Neural-network predictions for real and hypothetical materials (not calculations):

| Compound | Space group | Theory | vib. free energy (600 K) [meV atom⁻¹] |
|---|---|---|---|
| MgAl2Te4 | I-42m | ML-r2SCAN+rVV10 | -177 |